* BaSnO3/KTaO3 heterojunction on BaSnO3(001): an ML model of a dielectric-dependent hybrid+SOC (remark: this method failed a lab check) Ec(KTaO3) - Ec(BaSnO3) 0.81 eV
* Li2Pd (space group Cmcm), neutral Li vacancy, Li-rich: ML-r2SCAN ΔEf 1.04 eV
* CuAu2TaTe4 (space group I222), interstitial H: an ML model of the study of a defect (r2SCAN+rVV10, against HSE06's band edges) (remark: further charges may be stable) mid-gap defect formation energy in the most favourable chemical-potential limit 1.32 eV
* glassy Ni0.53B0.29Si0.18: ML-r2SCAN (remark: a learned potential made the glass; the modulus is about 15% above a fully relaxed glass's) Young modulus 167 GPa
* Na3Y2(BO3)3 (space group No. 38), O vacancy defect (Vac_{O}): ML-HSE06 (remark: further charges may be stable) charge-state transition level (+1/0) referenced to the VBM 3.69 eV
* Cu2GaRhO4 (space group No. 164): ML-r2SCAN+U heat of formation -1.23 eV atom⁻¹
* YbPdZrIn2 (space group No. 129): ML-r2SCAN plasma energy 2.96 eV
* VPt3 on diamond(111): ML-r2SCAN with HSE06 band edges (remark: this method failed a lab check) ΦBn 4.17 eV
* ScIr2 on InP(110): ML-r2SCAN specific interface energy γi 0.19 J m-2
* Tl2LiBO3 (space group C2), at 300 K: ML-r2SCAN phonon thermal conductivity of the isotopically pure crystal 0.74 W/mK
* W24N47H (space group P1): ML-r2SCAN estimated E_gap 0.27 eV
* Ti8V8Ni7PdS32 (space group No. 4): ML-r2SCAN valence-band hole effective mass 4.6 m₀
* Gd2CrHgTe4O19 (space group No. 119), neutral Te vacancy defect (Vac_{Te}), at the Te-rich extreme: ML-r2SCAN ΔEf 9.00 eV
* BeInAlTe4 (space group I-4), In on Be's site: ML-HSE06 (remark: further charges may be stable) charge-state transition level (+1/0) referenced to the VBM 1.81 eV
* BiSnVO6 (space group No. 163), Sn antisite on the vanadium site (Sn_{V}), in the growth limit that most favours this defect: ML-r2SCAN with HSE06 band edges (remark: further charges may be stable) ΔHf (EF = E_VBM + Eg/2) 0.71 eV
* Cs2Te2S (space group No. 4): ML-r2SCAN+rVV10 estimated E_gap 1.05 eV
* Cr3Se2S (space group No. 189): ML-r2SCAN, quasi-harmonic to first order mean linear thermal expansion coefficient at room temperature from r2SCAN 15.1 ×10⁻⁶ K⁻¹
* Ni2SiAsTe2 in bilayer form: ML-r2SCAN+rVV10 (remark: this method failed a lab check) work of separation W_sep 0.381 J m-2
* CdMnVS4 (space group No. 44): ML-r2SCAN estimated E_gap 0.00 eV
* Cr(110) deposited on Ho2O3(110): ML-r2SCAN+rVV10 with HSE06 band edges (remark: this method failed a lab check; 4f levels left out) ΦBn 1.40 eV
* Sb2MoN4 (space group No. 71): ML-r2SCAN+U heat of formation 0.05 eV atom⁻¹
* NiRuTe4 (space group No. 2): ML-r2SCAN heat of formation -0.22 eV atom⁻¹
* WMo2N6(0001) slab (space group No. 194): ML-r2SCAN valence band maximum below the vacuum level 6.74 eV
* melt-quenched amorphous Ga0.73P0.27: ML-r2SCAN+rVV10 (remark: a learned potential made the glass) Young modulus 84 GPa